Estimated by a model fitted to DFT

ferroelectric orthorhombic HfO2, In_{Hf}–Be_{Hf}; ML-estimated DFT-HSE06 (remark: shallow levels aren't counted); (-3/-1) charge transition level below the CBM 4.28 eV
bixbyite In2O3 (Ia-3), Mg_{In}–Cl_{O}; ML-estimated DFT-HSE06; binding energy E_b (positive if bound) for (Cl_{O}–Mg_{In})^{•} from Cl_{O}^{•} + Mg_{In}^{×} 0.42 eV
wurtzite GaN (P63mc), interstitial F next to interstitial Mn; ML-estimated DFT-HSE06 (remark: shallow levels aren't counted); (0/+1) charge transition level above the VBM 2.09 eV
4H-SiC, C_{i}–Ti_{Si}; ML-predicted DFT-HSE06; binding energy E_b (positive if bound) for (Ti_{Si}–C_{i})′ from Ti_{Si}^{×} + C_{i}′ 1.48 eV
monoclinic ZrO2, W_{Zr}–Ti_{Zr}; estimated DFT-HSE06; binding energy E_b (positive if bound) for Fermi level at the host's own trapped hole's level -0.02 eV
Si, Si_{i}–Ni_{i}; ML-predicted DFT-HSE06; binding energy E_b (positive if bound) for Fermi energy at mid-gap 0.61 eV
α-Al2O3, Co_{i}–Be_{Al}; ML-estimated DFT-HSE06; binding energy E_b (positive if bound) for Fermi energy at mid-gap 1.06 eV
monoclinic Ga2O3, Zn_{Ga}–Se_{O}; ML-DFT-HSE06 (remark: shallow levels aren't counted); (+3/+5) charge transition level above the VBM 0.93 eV
zinc-blende SiGe, Mn_{i}–Ga_{Si}, alloy with ordered site occupancy; ML-DFT-HSE06; binding energy E_b (positive if bound) for Fermi energy at mid-gap 0.53 eV
bixbyite Sc2O3 (Ia-3), vacancy-mediated Cl diffusion on the O sublattice, q = +1; ML-predicted DFT-r2SCAN; migration barrier 2.98 eV
AlN, O_{N}–Nb_{Al}; surrogate DFT-HSE06; binding energy E_b (positive if bound) for (Nb_{Al}–O_{N})′ from Nb_{Al}^{×} + O_{N}′ 1.72 eV
anatase TiO2, Ti_{O}–Sn_{Ti}; estimated DFT-HSE06; binding energy E_b (positive if bound) for (Sn_{Ti}–Ti_{O})′ from Sn_{Ti}^{×} + Ti_{O}′ 0.39 eV